Estimates, from a fitted model

For each compound: ML-estimated band gap [eV]; ML-estimated enthalpy of formation from the elements [eV/atom]
cesium potassium fluoride Cs0.2K0.8F: 10.15 -2.93
rubidium indium sodium bromide Rb2InNaBr6: 3.38 -1.65
barium aluminum sulfide: 5.01 -1.81
Pr3WBr3O6: 3.27 -2.96
Cl6KRb2Sc: 5.34 -2.38
Cr2Se9P3: 1.04 -0.37
Rb2ZnSi3S8: 4.16 -1.15
Dy0.98FeO3Tb0.02: 2.08 -2.87
Ag2HgSiS4: 2.20 -0.42
cesium sodium indium iodide Cs0.01Na0.99InI4: 3.05 -0.87
potassium gallium telluride KGaTe2 (No. 122): 1.69 -0.81
BaIrClO2: 1.94 -1.88
WOBr4: 1.88 -0.96
Cd4Lu4Se3Sr2Te9: 1.57 -1.27
Fe2.88Nd0.12O4: 1.19 -1.75
AgCu3TiSe4: 1.31 -0.54
Ge2Zn0.3Sb3Cd1.7As (No. 5): 0.33 -0.06
Cu2.1Zn1.02Ge0.462Sn0.308Si0.2Se4 (No. 82): 1.34 -0.47
sodium strontium magnesium antimonide NaSrMg3Sb3: 1.06 -0.72
Ca6CeSi4: 0.84 -0.59
InAg1.75Bi0.5Sb5.25Se11: 0.88 -0.28
Ba0.9Sr0.1TiP2O8: 3.39 -2.99
K3PrAs2Se8: 1.67 -0.95
iron nickel iodide Fe0.92Ni0.08I2: 4.04 -0.38